Machine-learning estimates, not calculations

compound & system & theory & remark & result \\
\hline
4H-SiC & interstitial H beside a Br atom occupying a C site & surrogate HSE06 & - & complex binding energy, Br_C(+1) + H_i(-1) → Br_C–H_i(0) 1.3 eV \\
monoclinic HfO2 & Al on the Hf site paired with a Cu_i interstitial & ML-HSE06 & shallow levels aren't counted & ε(+2/+1) above the valence band maximum 0.81 eV \\